## Hg₃Te₂ICl in Pca2₁
ML-r2SCAN+rVV10 results
phonon free energy Fph(298 K): -89 meV/atom

## PbAu₂Ag₄ in C2/m
ML-r²SCAN results
interband imaginary permittivity ε″ at 1.5 eV: 24.2